Li4SbTiO6 in C2 was studied in ML-r²SCAN+U, where its formation enthalpy equals -2.37 eV per atom.